ML estimates for known or invented materials (not simulated directly)

According to ML-HSE06 + spin-orbit coupling, Al0.5625Ga0.4375N/In0.125Al0.875N on GaN(10−10) (remark: this method failed a lab check) has an electron barrier from Al$_{0.5625}$Ga$_{0.4375}$N into In$_{0.125}$Al$_{0.875}$N of -0.1 eV.
At the ML-HSE06 + spin-orbit coupling level, the Ga$_{0.6875}$In$_{0.3125}$P–GaSb$_{0.5}$P$_{0.5}$ heterointerface grown on In$_{0.3125}$Al$_{0.6875}$P(001) (remark: this method failed a lab check) shows an electron barrier from In$_{0.3125}$Ga$_{0.6875}$P into GaP$_{0.5}$Sb$_{0.5}$ of -0.1 eV.